Machine-learning estimates, not calculations

Within ML-predicted r2SCAN+rVV10, cubic Nb3Pt(111) covered by trigonal SiTe2(0001) is found to have a work of separation of 3.26 J/m2.

Within ML-predicted r2SCAN+rVV10, P63/mmc Tl(0001) on Pm-3n Nb3Ge(111) is found to have a work of separation of 2.02 J/m2.

Mg(0001) in contact with BaO-ended BaTiO3(001) was studied in ML-predicted r2SCAN+rVV10 (remark: this method failed a lab check: a work of adhesion's change between two substrates), where its work of separation equals 0.43 J/m2.

cubic IrAs3(110) covered by cubic BaSnO3(100) was studied in ML-predicted r2SCAN+rVV10, where its work of separation equals 1.28 J/m2.

Within ML-predicted r2SCAN+rVV10, cubic ZnAl2S4(110) covered by cubic TbHg(110) (remark: this method failed a lab check: work of separation) is found to have a work of separation of 1.68 J/m2.

Within ML-predicted r2SCAN+rVV10, tetragonal LaOBr(001) covered by rhombohedral Zr3O(0001) (remark: this method failed a lab check: work of separation) is found to have a work of separation of 0.68 J/m2.

Within ML-predicted r2SCAN+rVV10, CuPd(110) on CaMoO4(112) (scheelite structure) (remark: this method failed a lab check: a work of adhesion's change between two substrates) is found to have a work of separation of 0.78 J/m2.

Fm-3m Al(100) on Fd-3m Fe3O4(110) was studied in ML-predicted r2SCAN+rVV10, where its work of separation equals 2.02 J/m2.

Fm-3m Ni(110) on F-43m CdTe(110) was studied in ML-predicted r2SCAN+rVV10 (remark: this method failed a lab check: work of separation), where its work of separation equals 1.74 J/m2.

Within ML-predicted r2SCAN+rVV10, Sc(0001) in contact with B-ended W2B(001) (remark: this method has passed no lab check, and failed one on pairs that react) is found to have a work of separation of 4.21 J/m2.

orthorhombic Ag3PS4(100) covered by cubic NbIr3(110) was studied in ML-predicted r2SCAN+rVV10 (remark: this method failed a lab check: work of separation), where its work of separation equals 2.52 J/m2.

Rh(111) on MgTiO3(0001) (ilmenite structure) was studied in ML-predicted r2SCAN+rVV10 (remark: this method failed a lab check: a work of adhesion's change between two substrates), where its work of separation equals 1.09 J/m2.

Within ML-predicted r2SCAN+rVV10, tetragonal Ag4SiO4(110) covered by tetragonal ZnSb2O6(101) is found to have a work of separation of 1.29 J/m2.

Within ML-predicted r2SCAN+rVV10, tetragonal Pb2ZrTiO6(100) [perovskite (110)] covered by cubic SrZrO3(110) is found to have a work of separation of 2.97 J/m2.

Within ML-predicted r2SCAN+rVV10, hexagonal InN(11-20) covered by hexagonal Hf(0001) (remark: this method failed a lab check: work of separation) is found to have a work of separation of 4.82 J/m2.

Within ML-predicted r2SCAN+rVV10, cubic Ag(110) covered by cubic TiIr3(110) is found to have a work of separation of 2.87 J/m2.

C2/m Ni3Sn4(001) on Cmcm ScGe2(010) was studied in ML-predicted r2SCAN+rVV10, where its work of separation equals 2.06 J/m2.

tetragonal Zr2Ni(110) covered by cubic LaMg2(111) was studied in ML-predicted r2SCAN+rVV10, where its work of separation equals 2.31 J/m2.

hexagonal NiSb(10-10) covered by hexagonal Ta2AlC(0001) was studied in ML-predicted r2SCAN+rVV10, where its work of separation equals 3.27 J/m2.

Within ML-predicted r2SCAN+rVV10, Fd-3m ZrW2(110) on P63/mmc Ti(10-11) is found to have a work of separation of 5.04 J/m2.

Within ML-predicted r2SCAN+rVV10, hexagonal CaIn2P2(10-10) covered by tetragonal Ba2Nb5O9(001) (remark: this method failed a lab check: work of separation) is found to have a work of separation of 0.65 J/m2.

cubic Cr(110) covered by orthorhombic Ta5B6(010) was studied in ML-predicted r2SCAN+rVV10, where its work of separation equals 5.53 J/m2.

tetragonal PaAs2(001) covered by orthorhombic Ru4Si3(001) was studied in ML-predicted r2SCAN+rVV10, where its work of separation equals 2.35 J/m2.

Within ML-predicted r2SCAN+rVV10, hexagonal WC(10-10) covered by tetragonal MoO2(101) is found to have a work of separation of 2.39 J/m2.

cubic LuIr2(111) covered by hexagonal Tm(10-10) was studied in ML-predicted r2SCAN+rVV10, where its work of separation equals 4.33 J/m2.

Within ML-predicted r2SCAN+rVV10, R-3m HgIn(11-20) on I-42d CuPN2(100) (remark: this method failed a lab check: work of separation) is found to have a work of separation of 1.88 J/m2.

Within ML-predicted r2SCAN+rVV10, hexagonal Hf5Si3(10-10) covered by tetragonal Hf3Te2(001) is found to have a work of separation of 1.9 J/m2.

Pm-3m ZrIr3(110) on Fd-3m HfMo2(100) was studied in ML-predicted r2SCAN+rVV10, where its work of separation equals 6.17 J/m2.

Within ML-predicted r2SCAN+rVV10, cubic ThO2(111) covered by hexagonal ScTe(10-13) (remark: this method failed a lab check: work of separation) is found to have a work of separation of 1.13 J/m2.

Within ML-predicted r2SCAN+rVV10, cubic AuZn(111) covered by hexagonal MgB2(10-11) is found to have a work of separation of 2.03 J/m2.

Within ML-predicted r2SCAN+rVV10, rhombohedral RbIO3(11-20) covered by cubic NaF(100) is found to have a work of separation of 0.34 J/m2.

cubic LaS(100) covered by cubic Ir(100) was studied in ML-predicted r2SCAN+rVV10, where its work of separation equals 2.95 J/m2.